Estimates for ideal, clean interfaces

Q: What does ML-r²SCAN+rVV10 give for Pnma Fe3C(010) on P63/mmc AlTi4N3(0001)?
A: The work of separation is 5 J/m².